Compound	Symmetry	Method	Predicted E_gap [eV]
BiCa2Cs2Sb	P4mm	ML-HSE06 with spin-orbit coupling	1.68
CdMg4Te5	R3m	ML-HSE06+D3	2.56
PdS16W7	P-6m2	ML-HSE06+D3	0.13
AlBa2ClO7Si2	P4bm	ML-DFT-HSE06	6.29
Al3O7P	P31m	ML-DD-RSH-CAM with spin-orbit coupling	9.85
CrNi9Zn2	P4/mmm	ML-DFT-HSE06	0.00
Hf3TeBr3Cl4	Pm	ML-DD-r2SCANH with spin-orbit coupling	1.34
Bi2F3La4O12Y3	P4/mmm	ML-GW (G0W0@r2SCAN)	2.76
N24ReSi17	Pm	ML-DFT-HSE06	1.81
GaIr3Zn2	Cmmm	ML-DFT-HSE06	0.00
CuK2O7V2	P-421m	ML-DFT-HSE06	3.57
Ag2Ga2SSe3	I-42d	ML-DFT-HSE06	1.61
CuIn2PdPtTe5	R3m	ML-DFT-HSE06	0.00
Bi3Ca2Nb3O14	R-3m	ML-DFT-HSE06	3.09
Pt4SnGe3O4	R3	ML-DFT-HSE06	0.40
Al4C6Hf3	R-3m	ML-DFT-HSE06	0.00
AgBiNiO4	P21/c	ML-DFT-HSE06	0.90
Ba2P4SiTi	C2/m	ML-DFT-HSE06	0.61
Br24CaCs16Hg7I8	Cm	ML-HSEsol	3.42
GaGePSi	Pmm2	ML-DD-RSH-CAM with spin-orbit coupling	1.07
As4Ga4HgSe	P1	ML-G0W0 with spin-orbit coupling	0.96
Sn12H12N2O5S	P-1	ML-DFT-HSE06	2.05
KS6Ti2V	P-31m	ML-DFT-HSE06	1.10
B4Li3N8Na9	P-4m2	ML-HSE06+D3	2.97